Estimates for ideal, clean interfaces

Fm-3m TaC(100) on P-3m1 SnS2(0001) was studied in estimated r²SCAN+rVV10 (remark: this method failed a lab check: work of separation), where its work per unit area to separate the interface into two free surfaces equals 1 J/m^2.